Crystal  Symmetry  Case  Method  Result
ClLiO$_6$Pb$_2$  #14  -  ML-r2SCAN meta-GGA  v$_m$ 2.05 km/s
Gd2Dy3In3Fe4N3  Cmcm  neutral Fe vacancy, Fe-rich  ML-r2SCAN meta-GGA  E$_f$ (unrelaxed) 1.21 eV
BiGa$_2$P$_6$Sc$_{15}$  #160  -  ML-r2SCAN meta-GGA  elastic constant C$_{12}$ 57 GPa
Po6Cd2O  P4/mnc  -  ML-r2SCAN meta-GGA  binding energy per atom relative to free atoms (SOC included) 1.79 eV per atom